{"compound": "monoclinic HfTa10Zn4N10", "space_group": "P21/m", "method": "ML-DFT (r2SCAN)", "intraband plasma frequency [eV]": 2.9}